Approximate values from a learned model for possibly hypothetical materials (not simulated directly)

We ran ML-r²SCAN on Lu$_2$HfO$_5$ (Cmcm) and found that its static dielectric constant κ is 11. When Zr (0001) in contact with zircon-type YVO$_4$ (100) is calculated with ML-r2SCAN+rVV10 with HSE06 band edges, the n-SBH is 0.3 eV. When CdSb$_2$Se$_4$ (C2/m) (temperature: 300) is calculated with ML-r2SCAN+rVV10, the lattice contribution to the thermal conductivity at 300 K (directional average, single isotope per element, r2SCAN + BTE) is 1.2 W/mK. When the Rb$_4$VF$_3$(101) surface (Cmcm) is calculated with ML-r2SCAN+rVV10, the surface energy is 0.2 J/m2. When the SrB$_3$O$_3$(OH)$_5$·H$_2$O(001) surface (P-1) (from the bulk band edges) is calculated with ML-HSE, the ionization energy is 7.7 eV. When the ordered Sn$_{0.5}$Ge$_{0.25}$Si$_{0.25}$(112) surface (P4/nmm) is calculated with ML-r²SCAN, the surface energy is 0.8 J/m2. When Sc$_2$GaBiN$_4$ (P1) is calculated with ML-r²SCAN, the lattice contribution to the thermal conductivity at 300 K (directional average, single isotope per element, r2SCAN + BTE) is 8 W/mK. We ran ML-r²SCAN on chlorine in aluminum at 650 K and found that its grain-boundary segregation free energy ΔG$_{seg}$ is -1.4 eV. We ran ML-r2SCAN+rVV10 with HSE06 band edges on Ta(110) on MgCO3(10−14) (calcite structure) and found that its n-SBH is 2.2 eV. When the Yb$_2$Te$_4$O$_{11}$(001) surface (C2/c) is calculated with ML-r²SCAN, the ionization energy is 5.7 eV. When the B3 calcium telluride(110) surface (from the bulk band edges) is calculated with ML-r2SCAN+rVV10, the ionization energy is 5.8 eV. When the (111) surface of Zn3P2 (Ia-3) is calculated with an ML model of the study of adsorption in HSE06 (starting from r2SCAN's structures), the HSE06-calculated hydrogen adsorption energy ΔE_H is 0.4 eV.